Approximate values from a learned model.

With ML-r2SCAN, we obtain for K4NaSrInBr6F4(010) (Pmc21, no. 26) (from the bulk band edges) an E_vac − E_VBM of 6.23 eV. Calculations on La2Hf2Pa2P2O17(100) (P21, no. 4) (from the bulk band edges) with ML-r2SCAN yield an E_vac − E_VBM of 6.84 eV. Calculations on La4MnSe7(10-1) (Cm, no. 8) (from the bulk band edges) with ML-r2SCAN yield an E_vac − E_VBM of 5.14 eV. With ML-r2SCAN, we obtain for the (20-1) surface of KCr5O8 (C2/m) (from the bulk band edges) an E_vac − E_VBM of 3.96 eV. Calculations on the (110) surface of Ba2Pb2Mn3O10 (Cmce) (from the bulk band edges) with ML-HSE06 yield an E_vac − E_VBM of 4.80 eV. Calculations on Fe2TiO5(101) (Pnma, no. 62) (from the bulk band edges) with ML-HSE06 yield an E_vac − E_VBM of 7.55 eV. Calculations on Li3BiO3(02-3) (P-1, no. 2) (from the bulk band edges) with ML-r2SCAN yield an E_vac − E_VBM of 4.96 eV. Calculations on the (21-30) surface of CaRuVO6 (P-31c) (from the bulk band edges) with ML-r2SCAN yield an E_vac − E_VBM of 6.66 eV.